## BaCe2ZnS5 (I4/mcm)
ML-r2SCAN results
formation energy per atom: -2.11 eV atom⁻¹

## Tc3Rh on amorphous SiO2
ML-r2SCAN results
remark: a learned potential made the glass; this method failed a lab check
Φ<sub>m</sub>,eff: 4.31 eV

## amorphous ZrSiSbTe (atomic ratio Zr:Si:Sb:Te = 33:17:18:32)
ML-r2SCAN+rVV10 results
remark: a learned potential made the glass
material density: 5.72 g/cm3

## interface between Ag(001) and TeO<sub>2</sub>(101)
ML-r2SCAN+rVV10 results
remark: this method failed a lab check
work of separation: 0.59 J m-2

## C6H6N4O4 (P-1), (001) surface, from the bulk band edges
ML-HSE06 results
ionization potential (IP): 6.89 eV

## orthorhombic Mg<sub>4</sub>P<sub>2</sub>Se (Cmcm, #63)
ML-r2SCAN results
static relative permittivity: 18.7

## hexagonal WS<sub>2</sub>(0001)/monoclinic BiO<sub>2</sub>(100) interface
ML-r2SCAN+rVV10 with HSE06 band edges results
valence-band offset (WS<sub>2</sub> minus BiO<sub>2</sub>): 0.83 eV

## monoclinic CsTiAgTe3 (P21, No. 4)
ML-r2SCAN results
direction-averaged phonon thermal conductivity of the isotopically pure crystal at 300 K from the Boltzmann transport equation with r2SCAN: 0.49 W/m·K

## MoSSe monolayer (S side down) contacted by Pb(111)
ML-r2SCAN+rVV10 with HSE06 band edges results
remark: this method failed a lab check
barrier height Φ<sub>Bn</sub>: 0.24 eV

## interface of In<sub>0.0625</sub>Al<sub>0.5625</sub>Ga<sub>0.375</sub>N with ZnO, coherently strained to (0001)-oriented GaN
ML-HSE06 + SOC results
remark: this method failed a lab check
conduction-band offset (ZnO minus In<sub>0.0625</sub>Al<sub>0.5625</sub>Ga<sub>0.375</sub>N): -0.84 eV

## monoclinic AlGaZrSc (P2/m, #10), neutral point defect V<sub>Sc</sub>, scandium chemical potential at its upper limit
ML-r2SCAN results
defect formation enthalpy ΔH<sub>f</sub>: 2.13 eV

## monoclinic Zn<sub>2</sub>Sr<sub>3</sub>P<sub>4</sub> (C2/m, #12), point defect O<sub>P</sub>
ML-r2SCAN+rVV10 with HSE06 band edges results
remark: further charges may be stable
(+/0) thermodynamic transition level above the valence band edge: 0.29 eV

## amorphous Si–Ba–P–O (21.3 at.% Si, 6.5 at.% Ba, 6.5 at.% P and 65.6 at.% O)
ML-r2SCAN with HSE06's shift results
remark: a learned potential made the glass; this method failed a lab check
estimated E<sub>g</sub> (Tauc): 6.81 eV

## Cs3Pt2O4 (Cmcm)
ML-r2SCAN results
hole effective mass m<sub>h</sub>*: 6.2 m₀

## amorphous Si–Sc–O–N (24 at.% Si, 13.5 at.% Sc, 51.3 at.% O and 11.3 at.% N)
ML-r2SCAN results
remark: a learned potential made the glass
ΔE<sub>f</sub>: -2.80 eV atom⁻¹

## hexagonal GaZn<sub>2</sub>O<sub>2</sub>N (P6<sub>3</sub>mc, #186)
ML-r2SCANh results
remark: without LO-TO splitting
highest Γ-point phonon frequency: 704 cm-1

## TaPt<sub>3</sub> contact to GaN(10-10)
ML-r2SCAN with HSE06 band edges results
remark: this method failed a lab check
barrier height Φ<sub>Bn</sub>: 0.88 eV

## monoclinic AgN2P3 (P21/c, No. 14)
ML-r2SCAN results
bulk modulus B: 63 GPa

## BaAgHfTaO6 (F-43m)
ML-HSE06 results
estimated bandgap: 4.00 eV

## La3In on InP(001)
ML-r2SCAN results
interfacial energy σ: -2.36 J m-2

## monoclinic SiS<sub>3</sub> (Cm, #8), point defect V<sub>S</sub>
ML-HSE06 results
remark: further charges may be stable
(+/0) thermodynamic transition level above the valence band edge: 0.03 eV

## monoclinic VTi<sub>8</sub>P<sub>3</sub>S<sub>7</sub> (C2/m, #12), neutral point defect v<sub>Ti</sub>, titanium chemical potential at its upper limit
ML-r2SCAN results
defect formation enthalpy ΔH<sub>f</sub>: 2.32 eV

## rhombohedral Mg<sub>13</sub>Se<sub>7</sub>S<sub>6</sub> (R-3, #148)
ML-G0W0 with spin-orbit coupling results
estimated bandgap: 3.92 eV

## Hf<sub>2</sub>Cu contact to GaN(0001)
ML-r2SCAN with HSE06 band edges results
remark: this method failed a lab check
barrier height Φ<sub>Bn</sub>: 1.06 eV

## tetragonal BaTe<sub>3</sub> (P-42<sub>1</sub>m, #113), point defect I<sub>Te</sub>
ML-HSE06 results
remark: further charges may be stable
(+/0) thermodynamic transition level above the valence band edge: 1.08 eV

## FePtInO6 (P42nm)
ML-HSE06 results
electronic dielectric constant: 14.5

## cubic Si(100)/orthorhombic BaZnOS(110) interface
ML-r2SCAN+rVV10 with HSE06 band edges results
valence-band offset (Si minus BaZnOS): 1.30 eV

## monoclinic W<sub>2</sub>Ti<sub>9</sub>O<sub>24</sub> (C2, #5)
ML-HSE06 results
estimated bandgap: 3.18 eV

## rhombohedral AuY<sub>2</sub>Rb<sub>3</sub>S<sub>4</sub> (R-3m, #166)
ML-r2SCANh results
formation energy per atom: -1.78 eV atom⁻¹

## interface of β-(In<sub>x</sub>Ga<sub>1−x</sub>)<sub>2</sub>O<sub>3</sub> (x = 0.125) with β-Al<sub>0.25</sub>In<sub>0.5</sub>Ga<sub>1.25</sub>O<sub>3</sub>, coherently strained to (−201)-oriented β-In<sub>0.5</sub>Ga<sub>1.5</sub>O<sub>3</sub>
an ML model of a dielectric-dependent hybrid + SOC results
remark: this method failed a lab check
conduction-band offset (β-Al<sub>0.25</sub>In<sub>0.5</sub>Ga<sub>1.25</sub>O<sub>3</sub> minus β-In<sub>0.25</sub>Ga<sub>1.75</sub>O<sub>3</sub>): 0.12 eV

## Ba3Tm6BeSiO15 (R3m)
ML-r2SCAN results
remark: 4f levels left out
estimated bandgap: 4.15 eV

## MoPt<sub>2</sub>Si<sub>3</sub> contact to GaP(110)
ML-r2SCAN results
interfacial energy σ: 0.93 J m-2